Estimates for ideal, clean interfaces

[estimated r2SCAN+rVV10] cubic ZrB12(100)/orthorhombic GeF2(100) interface (remark: this method failed a lab check: work of separation): work of separation = 1.09 J/m²